{"formula": "CaMg₃(ZrO₃)₄", "sg": "R32", "case": "Mg self-interstitial (Mgᵢ), at the chemical potential limit most favorable to the defect", "xc": "ML-r2SCAN with HSE06 band edges", "remark": "further charges may be stable", "energy of defect formation with the Fermi level at the gap centre [eV]": -1.49}
{"formula": "amorphous P58Si42", "xc": "ML-r²SCAN", "remark": "a learned potential made the glass", "density (d) [g/cc]": 3.00}
{"formula": "trigonal SiTe₂ (011̄1)/cubic Si (110)", "xc": "ML-r2SCAN+rVV10", "remark": "this method failed a lab check", "ideal work of separation [J m⁻²]": 1.51}
{"formula": "K₂MgHfSe₄", "sg": "P2/m", "xc": "ML-r2SCAN+rVV10", "conduction-band effective mass [mₑ]": 0.54}
{"formula": "Rb3Ba2CrBi2S12", "sg": "C2/m", "xc": "ML-r2SCAN+rVV10", "conduction-band effective mass [mₑ]": 2.18}
{"formula": "BaSnO3", "sg": "I4/mcm", "case": "K on Ba's site", "xc": "ML-HSE", "remark": "further charges may be stable", "(+1/0) defect level above the top of the valence band [eV]": 0.14}
{"formula": "LaPb2", "sg": "Imma", "case": "(103) surface", "xc": "ML-r²SCAN", "E_surf [J m⁻²]": 0.58}
{"formula": "Ba8As5F", "sg": "I-4", "xc": "ML-r2SCAN+rVV10", "hole eff. mass [mₑ]": 0.92}
{"formula": "Zr5Ge", "sg": "Cmmm", "xc": "ML-r²SCAN", "ωp [eV]": 3.12}
{"formula": "LaYCrO6", "sg": "Cc", "xc": "ML-r²SCAN", "elastic shear modulus [GPa]": 36.8}
{"formula": "Th₂N₂Te", "sg": "P3̄m1", "case": "(101̄1) facet", "xc": "ML-r2SCAN+rVV10", "E_surf [J m⁻²]": 0.96}
{"formula": "alpha-elemental chromium", "case": "dilute solid solution of zirconium", "xc": "ML-r²SCAN", "solution energy referenced to the solute's elemental chemical potential [eV]": 1.79}
{"formula": "Zr₄PdAu", "sg": "P4/mmm", "xc": "ML-r²SCAN", "ωp [eV]": 3.75}
{"formula": "omega-hafnium metal", "case": "dilute solid solution of lanthanum", "xc": "ML-r²SCAN", "solution energy referenced to the solute's elemental chemical potential [eV]": 1.14}
{"formula": "amorphous N52H48 at 2.347 g/cm³", "xc": "ML-r2SCAN+rVV10", "remark": "a learned potential made the glass", "Young's modulus of elasticity [GPa]": 194}
{"formula": "AgPb(ScF₄)F₂", "sg": "P1", "xc": "ML-r2SCAN+rVV10", "conduction-band effective mass [mₑ]": 1.12}